| compound | space group | system | method | remark | result |
|---|---|---|---|---|---|
| Al(001)–Pb-terminated tetragonal perovskite-type PbTiO3(100) interface | - | - | ML-r2SCAN+rVV10 with HSE06 band edges | - | electron injection barrier 0.89 eV |
| ordered PdSe0.5S1.5 | P6_3/mmc, no. 194 | - | ML-PBEsol + SOC | - | ρ(300 K) 53 μΩ-cm |
| a-HfAsSb (atomic ratio Hf:As:Sb = 68:26:6) | - | - | ML-r2SCAN with HSE06's shift | a learned potential made the glass; this method failed a lab check | predicted Tauc bandgap E_g 2.71 eV |
| In0.3125Al0.6875P/GaAs0.8125P0.0625Sb0.125 on AlAs0.375Sb0.625(001) | - | - | ML-HSE06 + SOC | this method failed a lab check | barrier height for electrons going from the first layer to the second layer -0.31 eV |
| LiB2O2N | I-4m2 | - | ML-r²SCAN | - | ion-clamped dielectric constant 3.38 |
| amorphous Sb25Ge18Si57 | - | - | ML-r2SCAN with HSE06's shift | a learned potential made the glass; this method failed a lab check | predicted Tauc bandgap E_g 0.76 eV |
| Hf | P63/mmc | dilute Al solute | ML-r²SCAN | - | solution energy E_sol (elemental solute reference) -0.63 eV |
| CaZn3S4 | P6_3/mmc, no. 194 | - | an ML model of an optimally tuned hybrid with spin-orbit coupling | - | predicted E_gap 3.52 eV |